Neural-network predictions for known or invented materials (not first-principles results).

When Y3ScIn2S8 in C2/m is calculated with ML-r2SCAN, the shear modulus G is 25.6 GPa. When the Zn0.5Cd0.5S0.375Se0.625–Ga0.1875In0.8125P heterointerface (substrate: InP(110)) is calculated with ML-HSE06+SOC (remark: this method failed a lab check), the hole barrier from Zn0.5Cd0.5S0.375Se0.625 into In0.8125Ga0.1875P is -0.59 eV. When a γ′-Cu3Al(001) contact to cubic AlSb(100) is calculated with ML-r²SCAN+rVV10 with HSE06 band edges (remark: this method failed a lab check), the n-type barrier height is 1.13 eV. When amorphous zirconium germanium niobium oxide (Ge/(Zr+Ge+Nb) = 0.32, Nb/(Zr+Ge+Nb) = 0.24) is calculated with ML-r²SCAN+rVV10 (remark: a learned potential made the glass), the formation energy E_f is -2.83 eV/atom.